Surrogate-model predictions

Q: What does estimated r2SCAN+rVV10 give for TaC(100) [Fm-3m] grown on GeSb2Te4(0001) [R-3m] (remark: this method failed a lab check: work of separation)?
A: The ideal work of separation (W_sep) is 0.68 J/m2.

Task: estimate the estimated r2SCAN+rVV10 result for the interface between Pt(001) and N-ended Ta2N(−12−11) (remark: this method has passed no lab check, and failed one on pairs that react).
Answer: separation work 4.5 J/m2

Task: estimate the estimated r2SCAN+rVV10 result for the interface between NiAl(110) and Al-ended V2AlC(0001) (remark: this method has passed no lab check, and failed one on pairs that react).
Answer: separation work 3.09 J/m2

Q: What does estimated r2SCAN+rVV10 give for LiBr(100) [Fm-3m] grown on GaN(110) [F-43m]?
A: The ideal work of separation (W_sep) is 0.49 J/m2.

Task: estimate the estimated r2SCAN+rVV10 result for LaPt2(111) [Fd-3m] grown on RuGa2(001) [Fddd] (remark: this method failed a lab check: work of separation).
Answer: ideal work of separation (W_sep) 3.02 J/m2

Task: estimate the estimated r2SCAN+rVV10 result for TiW(100) [Fd-3m] [bcc (100)] grown on GaSb(100) [F-43m] (remark: this method failed a lab check: work of separation).
Answer: ideal work of separation (W_sep) 2.91 J/m2

Task: estimate the estimated r2SCAN+rVV10 result for CoSi(100) [P213] grown on Cr3Si(110) [Pm-3n].
Answer: ideal work of separation (W_sep) 4.68 J/m2

Q: What does estimated r2SCAN+rVV10 give for the interface between Ce(001) and SrO(110) (remark: this method failed a lab check: a work of adhesion's change between two substrates)?
A: The separation work is 1.78 J/m2.

Q: What does estimated r2SCAN+rVV10 give for Pt(111) [Fm-3m] grown on K2PdCl4(100) [P4/mmm] (remark: this method failed a lab check: work of separation)?
A: The ideal work of separation (W_sep) is 0.36 J/m2.

Q: What does estimated r2SCAN+rVV10 give for P63/mmc Ru(10-10) on P63/mmc Hf2S(10-12)?
A: The ideal work of separation (W_sep) is 4.58 J/m2.

Task: estimate the estimated r2SCAN+rVV10 result for CuZn(110) on RhSi(001) (FeSi structure) (remark: this method has passed no lab check, and failed one on pairs that react).
Answer: separation work 2.62 J/m2

Task: estimate the estimated r2SCAN+rVV10 result for NbTe2(20-1) [C2/m] grown on ZrIr3(111) [Pm-3m].
Answer: ideal work of separation (W_sep) 1.89 J/m2

Q: What does estimated r2SCAN+rVV10 give for ZnGeP2(110) [I-42d] grown on PdS(101) [P42/m]?
A: The ideal work of separation (W_sep) is 1.27 J/m2.

Task: estimate the estimated r2SCAN+rVV10 result for CuAlTe2(110) [I-42d] grown on Cs2HgO2(001) [I4/mmm].
Answer: ideal work of separation (W_sep) 0.38 J/m2

Q: What does estimated r2SCAN+rVV10 give for Au(100) [Fm-3m] grown on Pt2Si3(10-10) [P63/mmc]?
A: The ideal work of separation (W_sep) is 2.34 J/m2.

Q: What does estimated r2SCAN+rVV10 give for CrB4(100) [Pnnm] grown on YSb(100) [Fm-3m]?
A: The ideal work of separation (W_sep) is 2.64 J/m2.

Task: estimate the estimated r2SCAN+rVV10 result for Fm-3m Ag(111) on Fm-3m Fe3Al(110).
Answer: ideal work of separation (W_sep) 2.74 J/m2

Task: estimate the estimated r2SCAN+rVV10 result for the interface between Ni(111) and CaMoO4(112) (remark: this method failed a lab check: a work of adhesion's change between two substrates).
Answer: separation work 0.99 J/m2

Q: What does estimated r2SCAN+rVV10 give for I4/mcm Ir3Si(101) on I-42m V3S(101)?
A: The ideal work of separation (W_sep) is 4.51 J/m2.

Q: What does estimated r2SCAN+rVV10 give for Ta2Se(001) [P4/nmm] grown on V3Sn(100) [Pm-3n]?
A: The ideal work of separation (W_sep) is 1.66 J/m2.

Task: estimate the estimated r2SCAN+rVV10 result for ZrTe5(010) [Cmcm] grown on Fe(111) [Im-3m].
Answer: ideal work of separation (W_sep) 1.47 J/m2

Q: What does estimated r2SCAN+rVV10 give for RbNdSe2(10-14) [R-3m] grown on Ag2BaGeS4(100) [I-42m]?
A: The ideal work of separation (W_sep) is 0.36 J/m2.

Task: estimate the estimated r2SCAN+rVV10 result for MoO2(101) [P42/mnm] grown on SiO2(101) [P41212] (remark: this method failed a lab check: work of separation).
Answer: ideal work of separation (W_sep) 2.86 J/m2

Q: What does estimated r2SCAN+rVV10 give for Fm-3m Rb2S(110) on Fd-3m Ca2Nb2O7(110)?
A: The ideal work of separation (W_sep) is 0.69 J/m2.